A fitted model's guesses (not simulated directly):

With ML-r2SCAN+rVV10, we obtain for monoclinic Ca3GaSb3 (P2_1/c, No. 14) a mh of 0.4 m0.
Calculations on trigonal KNaPb2As2 (P3m1, No. 156) with ML-r2SCAN+rVV10 yield a mh of 0.4 m0.
Calculations on N in Al at 650 K with ML-r2SCAN yield a segregation free energy at grain boundaries (ΔF_seg) of -0.3 eV.
Calculations on HfSc4Ni2C17 (P-62m) with ML-PBEsol + spin-orbit coupling yield a ρ(300 K) of 27 μΩ-cm.
Calculations on tetragonal SrRh5P3 (P4/nmm, No. 129) with ML-r2SCAN yield a ΔEf of -0.9 eV/atom.
Calculations on trigonal K6SiHg4Pd4 (P-31m, No. 162) with ML-r2SCAN yield a plasma frequency of 2.4 eV.
With ML-r2SCAN, we obtain for the (010) surface of Cu2SnBSe3Cl (Pmn21) a VBM depth below vacuum of 5.0 eV.
With ML-r2SCAN, we obtain for orthorhombic MgPt3O6 (Cmmm, No. 65) (remark: without LO-TO splitting) a top zone-centre optical mode of 744 cm^-1.
Calculations on orthorhombic barium bismuth titanate (Cmc2_1, No. 36) with ML-r2SCAN yield a conduction-band effective mass of 1.3 m0.
With ML-r2SCAN+rVV10, we obtain for amorphous Se0.66Li0.34 (remark: a learned potential made the glass) a modulus of elasticity of 24 GPa.
Calculations on a dilute Ba impurity in gold with ML-r2SCAN yield a ΔH_sol (elemental solute reference) of -0.3 eV.
With ML-LDA, we obtain for a (114)-oriented surface of tetragonal Ti5Mn2Ga3Cu8Ir10 (P-4m2, No. 115) a γ_surf of 2.4 J m-2.